Machine-learning estimates, not calculations

Formula & Symmetry & System & Theory & Result \\
\hline
hafnon (HfSiO4) & - & Ta_Hf-N_O complex & ML-estimated HSE06 hybrid DFT & binding energy E_b (N_O′ + Ta_Hf′ -> (N_O–Ta_Hf)′′, positive means attraction) -0.04 eV \\
ZB GaAs & - & H_i-Cr_i complex & estimated HSE06 hybrid DFT & binding energy E_b (Cr_i^{•} + H_i′ -> (Cr_i–H_i)^{×}, positive means attraction) 1.18 eV \\
2H-MoS2 & P63/mmc & vacancy of S next to interstitial Fe & surrogate HSE06 hybrid DFT & binding energy E_b (Vac_S^{×} + Fe_i^{•} -> (Vac_S–Fe_i)^{•}, positive means attraction) 1.59 eV \\
Si-I & - & N_Si-Ag_Si complex & estimated HSE06 hybrid DFT & binding energy E_b (Ag_Si^{×} + N_Si^{×} -> (Ag_Si–N_Si)^{×}, positive means attraction) 1.88 eV \\